Machine-learning estimates, not calculations

According to ML-r2SCAN+rVV10, a cubic NiMnSb(100)/hexagonal BaAgP(10-10) junction (remark: this method failed a lab check: work of separation) has a work of separation of 1.66 J/m².
At the ML-r2SCAN+rVV10 level, I4/mmm MoSi2(101) on P-1 Te3SeO8(001) (remark: this method failed a lab check: work of separation) shows a work of separation of 0.61 J/m².